Estimated by a model fitted to DFT

At the ML-predicted r2SCAN+rVV10 level, tetragonal Mn₂Au (001)/α2-Ti₃Al (10-10) shows a work of separation (WoS) of 3.7 J/m^2.
At the ML-predicted r2SCAN+rVV10 level, orthorhombic Ba₂ZnBi₂ (110)/TiO₂ (110) [P4₂/mnm] shows a work of separation (WoS) of 0.83 J/m^2.
At the ML-predicted r2SCAN+rVV10 level, Pm-3m HfRu(100) on Fm-3m CoSi2(110) shows a work of separation (WoS) of 4.67 J/m^2.
According to ML-predicted r2SCAN+rVV10, fcc Pd (111)/rhombohedral ZnPdF₆ (01-12) (remark: this method failed a lab check: work of separation) has a work of separation (WoS) of 1.2 J/m^2.
According to ML-predicted r2SCAN+rVV10, hexagonal BaAg₅ (0001)/cubic HfB₁₂ (111) has a work of separation (WoS) of 2.6 J/m^2.
According to ML-predicted r2SCAN+rVV10, P4/mmm MnPd(101) on Fd-3m LuIr2(100) has a work of separation (WoS) of 3.8 J/m^2.
At the ML-predicted r2SCAN+rVV10 level, TaN (10-10) [P-6m2]/monoclinic Pt₃Si (110) shows a work of separation (WoS) of 2.07 J/m^2.
According to ML-predicted r2SCAN+rVV10, 413 MAX phase AlTi₄N₃ (0001)/β′-TaRu (101) has a work of separation (WoS) of 4.9 J/m^2.
At the ML-predicted r2SCAN+rVV10 level, hexagonal ScB₂ (11-20)/hexagonal MoC (10-10) shows a work of separation (WoS) of 4.52 J/m^2.
At the ML-predicted r2SCAN+rVV10 level, Pa-3 CuS2(110) on Pm-3m RuAl(110) shows a work of separation (WoS) of 3.32 J/m^2.
At the ML-predicted r2SCAN+rVV10 level, perovskite Ti₃AlC (111)/monoclinic Ni₃Sn₄ (001) shows a work of separation (WoS) of 3.16 J/m^2.
According to ML-predicted r2SCAN+rVV10, P-6m2 LiPd(10-10) on P41212 TeO2(100) (remark: this method failed a lab check: work of separation) has a work of separation (WoS) of 1.96 J/m^2.
At the ML-predicted r2SCAN+rVV10 level, Fm-3m LaBi(100) on Pmc21 AlGaN2(100) [wurtzite (11-20)] (remark: this method failed a lab check: work of separation) shows a work of separation (WoS) of 0.99 J/m^2.
According to ML-predicted r2SCAN+rVV10, the Mo₂N (001)–CuAu (101) interface (remark: this method has passed no lab check, and failed one on pairs that react) has an interfacial cleavage energy of 2.79 J/m^2.
At the ML-predicted r2SCAN+rVV10 level, B2 HoMg (100)/monoclinic Hf₂Te (001) shows a work of separation (WoS) of 1.78 J/m^2.
According to ML-predicted r2SCAN+rVV10, tetragonal PdHg (101)/tetragonal AgAlS₂ (101) (remark: this method failed a lab check: work of separation) has a work of separation (WoS) of 1.01 J/m^2.